* orthorhombic YCuS₂(001) on tetragonal Zr₃GeO₈(001): ML-r²SCAN+rVV10 with HSE06 band edges VBM of YCuS₂ relative to Zr₃GeO₈ 2.88 eV
* Sn on GaN(000-1): ML-DFT (r2SCAN) interfacial energy 1.20 J m⁻²
* AlAs/InₓAl₁₋ₓAs (x = 0.6875) heterojunction (substrate: AlAs₀.₇₅P₀.₂₅(001)): ML-HSE06 + spin-orbit coupling (remark: this method failed a lab check) CBM of In₀.₆₈₇₅Al₀.₃₁₂₅As relative to AlAs -0.24 eV
* TaUK₂O₆ in Fm3̄m, No. 225, neutral point defect V_O, μ_O at the O-rich limit: ML-r²SCAN+rVV10 defect formation enthalpy ΔHf 6.17 eV
* rhombohedral Ti₂O₃(112̄0) on top of cubic ScF₃(110), lattice match 3: ML-r²SCAN+rVV10 with HSE06 band edges (remark: this method failed a lab check) ΦBn 1.74 eV
* (001)-oriented ScSbO₃ surface in Pnma, No. 62: ML-DFT (r2SCAN) ionization potential 5.44 eV
* KBeAs in P63/mmc: ML-DFT (r2SCAN) r2SCAN electronic dielectric constant 6.41
* Fr₄P₂PdS₄O₄ in P1̄, No. 2: ML-DFT (r2SCAN) mh 6.8 m_e
* fcc Cu(110)/cubic CdS(111)A: ML-r²SCAN+rVV10 (remark: this method failed a lab check) work of separation W_sep 1.55 J m⁻²
* MgS0.375Se0.625/CdS0.9375Se0.0625 on GaAs(110): ML-HSE06 + spin-orbit coupling (remark: this method failed a lab check) CBM of CdS₀.₉₃₇₅Se₀.₀₆₂₅ relative to MgS₀.₃₇₅Se₀.₆₂₅ -1.22 eV
* amorphous Si53Al16Sc15La16 oxynitride with 7% N: ML-DFT (r2SCAN) (remark: a learned potential made the glass) predicted gap with tail states 3.82 eV
* Sr₃P₄W₂O₁₉ in P4/nmm, No. 129: ML-DFT (r2SCAN) (remark: without LO-TO splitting) highest optical phonon frequency at Γ 1201 1/cm
* K12BaY13BiS25 in P1, neutral S vacancy, S-rich: ML-DFT (r2SCAN) defect formation enthalpy ΔHf 5.10 eV
* amorphous Th66Ti26Si8 oxide: ML-DFT (r2SCAN) (remark: a learned potential made the glass) formation energy per atom -3.09 eV/atom
* I41md NbAs(001) on P-4m2 AlGaAs2(100) [zincblende (110)]: ML-r²SCAN+rVV10 with HSE06 band edges (remark: this method failed a lab check) ΦBn 1.06 eV
* glassy As₁₂Ge₂₃S₆₅: ML-r²SCAN with HSE06's shift (remark: a learned potential made the glass; this method failed a lab check) predicted Tauc gap energy ET 2.37 eV